# Neural-network predictions (not first-principles results)

* amorphous Si81Co14Ta5 oxide: ML-r²SCAN+rVV10 (remark: a learned potential made the glass) Young modulus 66 GPa
* tetragonal Ag$_{2}$CdSiTe$_{4}$ (space group I-42m), P$_{\mathrm{Si}}$ defect: ML-r²SCAN+rVV10 with HSE06 band edges (remark: further charges may be stable) (0/+) defect level above the top of the valence band 0.6 eV
* tetragonal ZnSiSe$_{3}$ (space group I-42d), one silicon and one zinc atom with their lattice sites swapped, charge: 0: ML-r²SCAN+rVV10 swap energy ΔE$_{swap}$ for two nearby atoms 2.1 eV
* cubic SrSn$_{3}$S$_{4}$ (space group Pm-3m): ML-HSE06 estimated bandgap 0.1 eV
* Co (0001) on TiO$_{2}$ (110) (rutile structure): ML-r²SCAN+rVV10 with HSE06 band edges Schottky barrier to the conduction band 0.5 eV
* PrHfCl7 (space group P-1): ML-r²SCAN+rVV10 E$_{f}$ -2.4 eV/atom
* monoclinic ScBiTeSe$_{3}$S$_{3}$ (space group Cm): ML-r²SCAN estimated bandgap 1.0 eV
* Sc3RuC4 on CdS(0001): ML-r²SCAN specific interfacial energy -1.7 J/m²
* Sr$_{0.5}$Ca$_{0.5}$Zr$_{0.75}$Sn$_{0.25}$O$_{3}$/KNb$_{0.5}$Ta$_{0.5}$O$_{3}$ interface, (001) orientation, at the in-plane lattice constant of PrScO$_{3}$: an ML model of a dielectric-dependent hybrid with spin–orbit coupling (remark: this method failed a lab check) valence band lineup (Sr$_{0.5}$Ca$_{0.5}$Zr$_{0.75}$Sn$_{0.25}$O$_{3}$ measured from KTa$_{0.5}$Nb$_{0.5}$O$_{3}$) -0.6 eV
* Au5Ga (space group P21/m), (010) surface: ML-r²SCAN specific surface energy 0.8 J/m²
* ZnAl$_{2}$Te$_{4}$ (100) (I-4) grown on HfS$_{2}$ (0001) (P-3m1): ML-r²SCAN+rVV10 with HSE06 band edges valence band lineup (ZnAl$_{2}$Te$_{4}$ measured from HfS$_{2}$) 0.4 eV
* AgRhSe2 (space group P21/m): ML-r²SCAN effective mass of electrons 0.3 m0
* orthorhombic Ca$_{16}$ScTi$_{5}$N$_{13}$ (space group Pmmn): ML-r²SCAN average linear thermal expansivity at T = 300 K 11 ppm/°C
* trigonal Ir$_{5}$Cu$_{7}$ (space group P-3m1): ML-r²SCAN estimated bandgap 0.0 eV
* rhombohedral TmBiO$_{3}$ (space group R3c), (11-20) face: ML-r²SCAN+rVV10 (remark: 4f levels left out) valence band maximum below the vacuum level 5.6 eV
* pyrochlore La$_{2}$Sn$_{2}$O$_{7}$, (211) face: ML-r²SCAN specific surface energy 1.7 J/m²
* ReTc/a-HfO$_{2}$ interface, interfacial oxygen 4.5 nm⁻²: ML-r²SCAN (remark: a learned potential made the glass; this method failed a lab check) EWF 4.6 eV
* C6H6ClN3O2 (space group Pc): ML-r²SCAN total (electronic + ionic) dielectric constant 4.3
* monoclinic ScNb$_{2}$CrBr$_{6}$Cl$_{6}$ (space group C2/c): ML-r²SCAN+U hole eff. mass 8 m0
* monoclinic KAgLa$_{2}$Br$_{8}$ (space group P2/m), calculated at 300 K: ML-r²SCAN+rVV10 isotopically pure lattice thermal conductivity 0.4 W/mK
* cubic YNbCuAu (space group Fm-3m), (110) face: ML-r²SCAN r²SCAN adsorption energy of C 1.2 eV
* trigonal HfY$_{5}$N$_{5}$ (space group P3), neutral V$_{\mathrm{Hf}}$ defect, Hf-rich: ML-r²SCAN formation energy 3.7 eV
* tetragonal MnAgSeF (space group P4/nmm), Pd$_{\mathrm{Mn}}$ defect: ML-r²SCAN with HSE06 band edges (remark: further charges may be stable) (-/0) defect level above the top of the valence band 0.7 eV
* orthorhombic Ca$_{4}$Zr$_{2}$Zn$_{3}$Ge$_{3}$Pt$_{3}$ (space group Imm2): ML-r²SCAN bulk modulus K 84 GPa